# Neural-network predictions for possibly hypothetical materials (not calculations)

ML-r2SCAN run on monoclinic IrRh2Ge4 (C2/m, no. 12) finished: elastic constant C11 = 209 GPa
ML-r²SCAN+rVV10 run on Rh2PtTe6 (P-31m) finished: elastic constant C11 = 126 GPa